Properties predicted by machine learning for real and hypothetical materials:

With ML-r²SCAN, we obtain for Cr3GaC (space group Pnma) a bulk modulus of 133 GPa.